ML estimates for known or invented materials:

Calculations on Cr3 In13 La2 Sb3 Te9 [I4/mmm, no. 139] with ML-r²SCAN+rVV10 yield a density of 6.63 g/cm³.